Compound, Space group, Case, Functional, Remark, Result
aluminium molybdate, Pbcn, substitutional silicon on the aluminum site, ML-r2SCAN with HSE06 band edges, further charges may be stable, transition level above valence band (+1/0) 3.92 eV
amorphous SiO2/HfO2 with an oxide layer of 50% Gd and 50% Lu, -, -, ML-r2SCAN meta-GGA, a learned potential made the glass; this method failed a lab check; the HfO2 is largely crystalline, threshold shift -0.345 V
ZnAs2, P21/c, Se on As's site, ML-DD-RSH-CAM, further charges may be stable, transition level above valence band (+1/0) 0.53 eV
Pb3SnSe3O, R3m, -, ML-r2SCAN+rVV10, -, bulk modulus 38.5 GPa
indium metal, I4/mmm, single platinum impurity atom, ML-r2SCAN meta-GGA, -, heat of solution from its element -0.41 eV
Cu2GeTeS2, Imm2, substitutional molybdenum on the copper site, "an ML model of the study of a defect (r2SCAN, against HSE06's band edges)", further charges may be stable, "defect's formation energy in mid-gap, under the growth that favours it 3.24 eV"
Cmcm CaSO4(010) on C2/m Ga2O3(100), -, -, ML-r2SCAN+rVV10, this method failed a lab check, work of separation 0.42 J/m²
Hf2V2Te6PbO, P63/m, "neutral Te vacancy, Te-rich", ML-r2SCAN+U, -, formation energy 2.48 eV
Mg6Zr3ScZn4Au2, R-3m, -, ML-r2SCAN meta-GGA, -, shear modulus 44.0 GPa
Fr3CuPdAu3Br15, C2/m, -, ML-r2SCAN+rVV10, -, formation energy -0.77 eV/atom
AlSb(110) contacted by MgAu(110), -, -, ML-r2SCAN+rVV10 with HSE06 band edges, this method failed a lab check, electron barrier 0.99 eV
Mg3Ga2HgSb2P8, Cc, P vacancy, ML-DD-RSH-CAM, further charges may be stable, transition level above valence band (+1/0) 0.98 eV
Ta5Cr2C7(001) surface, C2/m, -, ML-r2SCAN meta-GGA, -, work function 3.92 eV
"In0.625Ga0.375As0.9375P0.0625/MgS0.5625Se0.1875Te0.25 interface, coherently strained to (001)-oriented InP", -, -, ML-HSE06 with spin–orbit coupling, this method failed a lab check, hole barrier from the first layer into the second 1.19 eV
amorphous P28Cu25Ga24Ge23 oxide, -, -, ML-r2SCAN with HSE06's shift, a learned potential made the glass; this method failed a lab check, estimated Tauc gap 4.35 eV
C13H12O5, P21, (100) surface, ML-r2SCAN meta-GGA, -, ionization energy 5.56 eV
scandium orthoniobate, P2_1/c, substitutional zirconium on the scandium site, ML-r2SCAN with HSE06 band edges, further charges may be stable, transition level above valence band (0/-1) 3.94 eV
Na2HfMgNb2O9(11-3) surface, P2/c, -, ML-r2SCAN meta-GGA, -, ionization energy 6.62 eV
Fe(110)/SrHfO3(001) interface, -, -, ML-r2SCAN+rVV10, this method failed a lab check, work of separation 1.78 J/m²
MoAl5 on top of O-terminated diamond(111), -, -, ML-r2SCAN with HSE06 band edges, this method failed a lab check, electron barrier 2.90 eV
titanite-type CaAlTaO5, -, substitutional nitrogen on the oxygen site, ML-DD-RSH-CAM, further charges may be stable, transition level above valence band (0/-1) 3.35 eV
a-Zr0.6Ge0.4O2/Ge interface, -, -, ML-r2SCAN with hybrid band edges, a learned potential made the glass; this method failed a lab check, electron barrier 2.14 eV
GeNi, Cmcm, "neutral vacancy on the germanium sublattice, Ge-rich", ML-r2SCAN meta-GGA, -, formation energy 1.04 eV
CsPO2NH, R-3, nitrogen self-interstitial, ML-r2SCAN with HSE06 band edges, further charges may be stable, transition level above valence band (+1/0) 1.93 eV